{"formula": "CeCu2P2", "sg": "I4/mmm", "xc": "ML-r2SCAN meta-GGA", "ħω_p,min [eV]": 1.53}
{"formula": "V4Rh5In", "sg": "P4/mmm, no. 123", "xc": "ML-r2SCAN meta-GGA", "ħω_p,min [eV]": 3.05}
{"formula": "Ba6PdCu", "sg": "P6/mmm, no. 191", "xc": "ML-r2SCAN+rVV10", "ħω_p,min [eV]": 1.64}
{"formula": "Ti5RuIr4", "sg": "P4/mmm, no. 123", "xc": "ML-r2SCAN meta-GGA", "ħω_p,min [eV]": 3.98}
{"formula": "Y6Bi2B3Se", "sg": "C2/m", "xc": "ML-r2SCAN+rVV10", "ħω_p,min [eV]": 1.50}
{"formula": "LaRh3GeP", "sg": "P-6m2", "xc": "ML-r2SCAN meta-GGA", "ħω_p,min [eV]": 2.72}
{"formula": "MgTa2Pd5B2", "sg": "P4/mbm, no. 127", "xc": "ML-r2SCAN meta-GGA", "ħω_p,min [eV]": 2.83}
{"formula": "Lu4SiN3", "sg": "P63/mmc, no. 194", "xc": "ML-r2SCAN meta-GGA", "ħω_p,min [eV]": 1.76}
{"formula": "Sr8Sn", "sg": "I4/mmm, no. 139", "xc": "ML-r2SCAN meta-GGA", "ħω_p,min [eV]": 1.61}
{"formula": "Pd3Au2Ga", "sg": "Cmmm, no. 65", "xc": "ML-r2SCAN meta-GGA", "ħω_p,min [eV]": 4.72}
{"formula": "Zn2Fe2Ni7Pt4", "sg": "I4/mmm", "xc": "ML-r2SCAN meta-GGA", "ħω_p,min [eV]": 4.13}
{"formula": "Pd6Pt5In", "sg": "Cmmm, no. 65", "xc": "ML-r2SCAN meta-GGA", "ħω_p,min [eV]": 4.32}
{"formula": "Ag3GaAl5", "sg": "P3m1, no. 156", "xc": "ML-r2SCAN meta-GGA", "ħω_p,min [eV]": 5.63}
{"formula": "NbNi2Ga", "sg": "I-4m2", "xc": "ML-r2SCAN meta-GGA", "ħω_p,min [eV]": 2.26}
{"formula": "LaAl4Sb2", "sg": "Cmmm, no. 65", "xc": "ML-r2SCAN meta-GGA", "ħω_p,min [eV]": 4.27}
{"formula": "NdPt2In", "sg": "P63/mmc, no. 194", "xc": "ML-r2SCAN meta-GGA", "ħω_p,min [eV]": 4.05}
{"formula": "Ca2Cu4Ag3SnPd4", "sg": "Pmn21", "xc": "ML-r2SCAN meta-GGA", "ħω_p,min [eV]": 3.70}
{"formula": "LaSc4Ir3Pd2Se2", "sg": "P4/mmm, no. 123", "xc": "ML-r2SCAN meta-GGA", "ħω_p,min [eV]": 2.19}
{"formula": "Mg7Ga3", "sg": "C2/m", "xc": "ML-r2SCAN meta-GGA", "ħω_p,min [eV]": 5.69}
{"formula": "Ca3CuIn2", "sg": "P4/mmm, no. 123", "xc": "ML-r2SCAN meta-GGA", "ħω_p,min [eV]": 5.27}
{"formula": "Co3Ni13", "sg": "Amm2", "xc": "ML-r2SCAN meta-GGA", "ħω_p,min [eV]": 5.80}
{"formula": "CaTi8Fe9Si15", "sg": "P63/mcm, no. 193", "xc": "ML-r2SCAN meta-GGA", "ħω_p,min [eV]": 1.12}
{"formula": "Cr2Mo2Ge2C", "sg": "C2/m", "xc": "ML-r2SCAN meta-GGA", "ħω_p,min [eV]": 1.91}
{"formula": "In3Ni8Bi2O14", "sg": "Pmmn, no. 59", "xc": "ML-r2SCAN meta-GGA", "ħω_p,min [eV]": 0.47}